Surrogate-model predictions

tetragonal Ba2Nb5O9(001) on top of hexagonal WC(11-20) by estimated r2SCAN+rVV10 -> work of separation 2.01 J m-2
hexagonal Ru(10-10) on top of trigonal BaMg2Bi2(0001) by estimated r2SCAN+rVV10 (remark: this method failed a lab check: work of separation) -> work of separation 2.49 J m-2
CsCl-type PrHg(110) on top of orthorhombic Ru5Si3(010) by estimated r2SCAN+rVV10 -> work of separation 3.43 J m-2
cubic CoSi(111) on top of hexagonal Zr(10-11) by estimated r2SCAN+rVV10 -> work of separation 4.65 J m-2
Y(0001) on Sc-ended ScB2(11−21) (aluminium diboride structure) by estimated r2SCAN+rVV10 (remark: this method has passed no lab check, and failed one on pairs that react) -> work of separation 2.13 J m-2
hexagonal Mg(10-10) on top of B20 PdGa(110) by estimated r2SCAN+rVV10 -> work of separation 2.48 J m-2
Pnma P2O5(100) on Fd-3m ZnCr2O4(110) by estimated r2SCAN+rVV10 -> work of separation 0.86 J m-2
body-centered tetragonal In(110) on top of TiSi2(010) (Fddd) by estimated r2SCAN+rVV10 -> work of separation 1.61 J m-2
I41/amd YSi2(103) on I4/mmm MoSi2(001) by estimated r2SCAN+rVV10 -> work of separation 2.12 J m-2
rutile IrO2(110) on top of monoclinic ZrSe3(001) by estimated r2SCAN+rVV10 (remark: this method failed a lab check: work of separation) -> work of separation 0.71 J m-2
pyrite-type PdAs2(111) on top of hexagonal Na3P(10-10) by estimated r2SCAN+rVV10 (remark: this method failed a lab check: work of separation) -> work of separation 1.07 J m-2
perovskite Ti3AlN(110) on top of tetragonal Pb2ZrTiO6(100) [perovskite (110)] by estimated r2SCAN+rVV10 (remark: this method failed a lab check: work of separation) -> work of separation 3.26 J m-2
cubic YB6(111) on top of ilmenite-type CaSnO3(0001) by estimated r2SCAN+rVV10 (remark: this method failed a lab check: work of separation) -> work of separation 0.84 J m-2
D8m V5Si3(110) on top of cubic ZrMo2(110) by estimated r2SCAN+rVV10 -> work of separation 4.83 J m-2
hexagonal Be(0001) on top of cubic ThN(100) by estimated r2SCAN+rVV10 -> work of separation 2.26 J m-2
CsCl-type NdCd(100) on top of cubic KHgF3(110) by estimated r2SCAN+rVV10 (remark: this method failed a lab check: work of separation) -> work of separation 4.36 J m-2
P2/c InNbO4(110) on I-42d CuGaS2(110) by estimated r2SCAN+rVV10 -> work of separation 1.13 J m-2
TiAl-terminated Ti3AlN(001) with a Zr(0001) overlayer by estimated r2SCAN+rVV10 (remark: this method has passed no lab check, and failed one on pairs that react) -> work of separation 3.48 J m-2
cubic ScPt3(100) on top of tetragonal CuInSe2(101) by estimated r2SCAN+rVV10 (remark: this method failed a lab check: work of separation) -> work of separation 2.02 J m-2
cubic TmAu(110) on top of α-Ti2Se(100) by estimated r2SCAN+rVV10 -> work of separation 2.65 J m-2
Pnma PdGe(111) on Fm-3m Ac(111) by estimated r2SCAN+rVV10 -> work of separation 2.7 J m-2
C40 TaGe2(0001) on top of C40 NbGe2(0001) by estimated r2SCAN+rVV10 -> work of separation 4.18 J m-2
Pnma BeAl2O4(010) on Fm-3m BaF2(110) by estimated r2SCAN+rVV10 -> work of separation 1.18 J m-2
P42/n Zr3Si(100) on P63mc GaN(11-20) by estimated r2SCAN+rVV10 (remark: this method failed a lab check: work of separation) -> work of separation 3.27 J m-2
tetragonal Sn(110) on top of cubic AlAs(110) by estimated r2SCAN+rVV10 (remark: this method failed a lab check: work of separation) -> work of separation 0.81 J m-2
hexagonal MoSe2(0001) on top of cubic BaO(100) by estimated r2SCAN+rVV10 -> work of separation 0.41 J m-2
orthorhombic Cu3Sn(100) on top of orthorhombic Hf3AlN(021) by estimated r2SCAN+rVV10 -> work of separation 3.22 J m-2
HfGeO4(112) with a Pd(001) overlayer by estimated r2SCAN+rVV10 (remark: this method failed a lab check: a work of adhesion's change between two substrates) -> work of separation 1.66 J m-2
L12 VIr3(100) on top of C49 ZrSi2(001) by estimated r2SCAN+rVV10 -> work of separation 4.82 J m-2
AlF3(10−10) with a La(111) overlayer by estimated r2SCAN+rVV10 (remark: this method failed a lab check: a work of adhesion's change between two substrates) -> work of separation 1.45 J m-2
WC-type MoP(10-11) on top of tetragonal Ta2Ni(110) by estimated r2SCAN+rVV10 -> work of separation 5.05 J m-2
Fm-3m Pd(111) on Pm-3m ThRh3(111) by estimated r2SCAN+rVV10 -> work of separation 3.77 J m-2